Machine-learning estimates, not calculations

Q: What does ML-HSE06 give for a N atom occupying an O lattice site complexed with an As atom occupying an O lattice site (NO–AsO) in HfO2 (Pca21, #29)?
A: The binding energy (positive if they attract) (between neutral defects) is 1.88 eV.

Task: estimate the surrogate HSE06 result for a Zn atom occupying a Sr lattice site complexed with a C atom occupying an O lattice site (ZnSr–CO) in tetragonal SrTiO3.
Answer: binding energy (positive if they attract) (between neutral defects) 1 eV

Task: estimate the ML-HSE06 result for an Y atom occupying a B lattice site complexed with a K atom occupying a B lattice site (YB–KB) in h-BN.
Answer: binding energy (positive if they attract) (K_B(+2) + Y_B(0) → K_B–Y_B(+2)) 1.93 eV

Q: What does ML-HSE06 give for Cl at an interstitial site complexed with a N atom occupying a S lattice site (Cl(i)–N(S)) in 2H-MoS2 (P63/mmc, #194)?
A: The binding energy (positive if they attract) (N_S(-1) + Cl_i(+1) → N_S–Cl_i(0)) is 1.54 eV.

Task: estimate the ML-estimated HSE06 result for Fe on Zr's site next to In on Hf's site in HfZrO4 (Pc) (an ordered alloy).
Answer: binding energy (positive if they attract) (between neutral defects) 0.55 eV

Task: estimate the ML-HSE06 result for Fe on Si's site next to Hf on Si's site in beta-Si3N4 (P63/m).
Answer: binding energy (positive if they attract) (between neutral defects) 0.32 eV

Task: estimate the estimated HSE06 result for an O atom occupying a C lattice site complexed with an Au atom occupying a Si lattice site (OC–AuSi) in 4H-SiC.
Answer: binding energy (positive if they attract) (between neutral defects) 5.19 eV

Q: What does ML-estimated HSE06 give for a Sn atom occupying an Al lattice site complexed with a Hf atom occupying an Al lattice site (SnAl–HfAl) in 2H-AlN?
A: The binding energy (positive if they attract) (Hf_Al(+1) + Sn_Al(+1) → Hf_Al–Sn_Al(+2)) is -0.56 eV.

Q: What does estimated HSE06 give for Mn at an interstitial site complexed with F at an interstitial site (Mn(i)–F(i)) in Si-I?
A: The binding energy (positive if they attract) (between neutral defects) is 1.8 eV.

Task: estimate the ML-predicted HSE06 result for Al on In's site next to Mn on In's site in bixbyite In2O3 (Ia-3).
Answer: binding energy (positive if they attract) (Al_In(0) + Mn_In(0) → Al_In–Mn_In(0)) 0.01 eV

Q: What does surrogate HSE06 give for a S atom occupying an O lattice site complexed with a N atom occupying an O lattice site (SO–NO) in rutile GeO2?
A: The binding energy (positive if they attract) (N_O(0) + S_O(+4) → N_O–S_O(+4)) is 1.74 eV.

Task: estimate the ML-predicted HSE06 result for Co at an interstitial site complexed with a Cu atom occupying a Ga lattice site (Co(i)–Cu(Ga)) in zincblende GaAs.
Answer: binding energy (positive if they attract) (Fermi level at the conduction band's bottom) 0.89 eV

Task: estimate the ML-predicted HSE06 result for vanadium at an interstitial site complexed with a Sb atom occupying a Ga lattice site in monoclinic Ga2O3.
Answer: binding energy (positive if they attract) (between neutral defects) 0.54 eV

Q: What does ML-predicted HSE06 give for interstitial Si complexed with Cu at an interstitial site (Si(i)–Cu(i)) in α-quartz SiO2?
A: The binding energy (positive if they attract) (Cu_i(-1) + Si_i(0) → Cu_i–Si_i(-1)) is 1.79 eV.

Task: estimate the estimated HSE06 result for a W atom occupying a Ga lattice site complexed with a Nb atom occupying a Ga lattice site (WGa–NbGa) in hexagonal GaN.
Answer: binding energy (positive if they attract) (Nb_Ga(+2) + W_Ga(+2) → Nb_Ga–W_Ga(+4)) -1.61 eV

Task: estimate the estimated HSE06 result for Cl at an interstitial site complexed with a Be atom occupying an In lattice site (Cl(i)–Be(In)) in ZB InP.
Answer: binding energy (positive if they attract) (Be_In(-1) + Cl_i(+1) → Be_In–Cl_i(0)) 0.97 eV